Rough figures, taken from calculations and perturbed at random.

Question: For a vacancy–fluorine defect pair (v_O–F_O) in monoclinic zirconia (P21/c), what is the pair binding energy for (F_O-v_O)⁺¹ from F_O⁺¹ + v_O⁰ (energy released on pairing) in approximate HSE? Answer: about -0.17 eV.
The solute segregation energy ΔE_seg referenced to a bulk-like site in Ge obtained with approximate HSE for In substituting for Ge or Si at the Ge/Si(001) heterointerface (1.69×10¹⁴ per cm²) is 0.1 eV.
Note that the approximate HSE (+2/0) level relative to the valence band maximum for a vacancy–zinc defect pair (v_As–Zn_Ga) in CuAu-type InGaAs2 (an ordered alloy) is 0.07 eV.
The approximate r²SCAN functional places the band line-up shift (Si0.5Ge0.5 minus Ge) for tin replacing germanium or silicon at the interface of Si0.5Ge0.5 grown on (001)-oriented germanium (1.55×10¹⁴ per cm²) (remark: the alloy is an ordered stand-in) at 0.0 eV.
In the case of an aluminum–aluminum defect pair (Al_Mg–Al_Mg) in magnesium oxide (MgO), the pair binding energy for neutral defects (energy released on pairing) from approximate HSE is about -0.19 eV.
Entry for AlSb/Al0.6875Ga0.3125Sb on GaSb(001): approximate HSE06+SOC Ev(AlSb) - Ev(Al0.6875Ga0.3125Sb) = about -0.12 eV.
In approximate r²SCAN, the solute segregation energy ΔE_seg referenced to a bulk-like site in Ge associated with Ga in place of Ge or Si at the interface of Ge on Si(001) (0.84×10¹⁴ per cm²) is about 0.1 eV.
For the segregation energy at the most favorable site for aluminum containing dissolved sulfur at 600 kelvin, the approximate r²SCAN value is about -1.3 eV.
